Approximate values: calculated results with some random noise added.

Evaluating the band offset VBM(InAs₀.₁₂₅P₀.₈₇₅) − VBM(In₀.₈₇₅Ga₀.₁₂₅As₀.₆₈₇₅P₀.₃₁₂₅) for InAs0.125P0.875/In0.875Ga0.125As0.6875P0.3125 on InP(001) with approximate HSE06 + SOC gives -0.21 eV.
Within approximate r2SCAN, the impurity segregation energy (interface minus bulk Si₀.₅Ge₀.₅) for H as an interstitial at the interface of Si0.5Ge0.5 on Si(001) (0.84×10¹⁴ per cm²) (remark: the alloy is an ordered stand-in) comes to -0.1 eV.
For a system consisting of 1L-GeI₂/1L-HfNBr, the approximate r2SCAN+rVV10 with HSE06 band edges band offset CBM(GeI₂) − CBM(HfNBr) is about -0.26 eV.
Property: migration energy along [0 0 1]; system: Mo interstitial migration in α-quartz germanium dioxide (2+ charge state, unpaired electrons: 2); approximate r2SCAN value: 1.4 eV.
For a C substitutional on B neighboring a N antisite on the B site in h-boron nitride (P6₃/mmc, no. 194), the (-/0) level relative to the valence band maximum at the approximate HSE06 level of theory is 5.2 eV.
The approximate r2SCAN with HSE06 band edges data give the p-type barrier height for Al₃Ca/a-Al₂O₃ (remark: a learned potential made the glass; doubtful) as 4.99 eV.
For Ga_Ge or Ga_Si at the Si₀.₅Ge₀.₅/Ge(001) heterointerface (1.55×10¹⁴ cm⁻²) (remark: the alloy is an ordered stand-in), we find the approximate HSE06 impurity segregation energy (interface minus bulk Si₀.₅Ge₀.₅) to be -0.24 eV.
For As interstitial migration in zinc-blende ZnSe (1+ charge state), the approximate HSE06 energy barrier for three-dimensional migration is about 1.2 eV.
Approximate PBE0 | a Si substitutional on Hf neighboring a Ta substitutional on Hf in polar orthorhombic hafnium oxide (Pca2₁, no. 29) | (2-/-) level relative to the valence band maximum | 5.5 eV
Result for Si in place of Al or Ga at the interface of AlAs on GaAs(001) (1.56×10¹⁴ per cm²), approximate r2SCAN level, impurity segregation energy (interface minus bulk GaAs): about 0.06 eV.
The approximate r2SCAN data give the energy barrier for migration within the (0 0 1) plane for vanadium interstitial migration in hexagonal lanthanum oxide (5+ charge state) (remark: The lowest form's or the saddle's largest moves, in the smaller cell and then in HSE06, add up to over 0.8 Å, so HSE06's value is less sure) as about 1.19 eV.
Using approximate HSE06, we find that the E_bind (Hᵢ⁻ + Hᵢ⁻ → (Hᵢ–Hᵢ)²⁻, energy released on pairing) for a H interstitial defect neighboring a H interstitial defect in monoclinic HfZrO₄ (HZO) (Pc, no. 7, chemically ordered alloy) is about 0.38 eV.
The short answer is that the approximate r2SCAN segregation energy relative to bulk germanium for substitutional B on the Ge site at the GaAs/Ge(001) interface (1.55×10¹⁴ cm⁻²) is about 0.0 eV.
As for a Ca substitutional on Hf neighboring a F substitutional on O in monoclinic hafnium oxide, the lowest total energy found for defects 4.87 Å apart minus that of the nearest pair in the -1 charge state with approximate r2SCAN comes out at about 0.6 eV.
The peak energy of the highest guest-atom jump obtained with approximate HSE06 for Si migration by the vacancy mechanism in La2O3 (P-3m1, hexagonal, on La's site, paired with a vacancy of La, charge -2) (remark: The lowest form's or the saddle's largest moves, in the smaller cell and then in HSE06, add up to over 0.8 Å, so HSE06's value is less sure) is 2.20 eV.
In approximate HSE06 + SOC, the band offset VBM(InAs₀.₈₁₂₅P₀.₁₈₇₅) − VBM(AlAs₀.₀₆₂₅Sb₀.₉₃₇₅) associated with InAs0.8125P0.1875/AlAs0.0625Sb0.9375 on GaSb(001) is -0.1 eV.
Q: What is the approximate r2SCAN (0/+) level relative to the valence band maximum for a C substitutional on Si neighboring a Ga substitutional on Si in alpha-quartz silica (remark: the host may rearrange around C_Si–Ga_Si(+1))? A: 0.0 eV.
Based on approximate HSE06, the (2-/-) level's depth below the conduction band minimum for an Al substitutional on Si neighboring a C vacancy in 4H-silicon carbide is estimated at -0.1 eV.
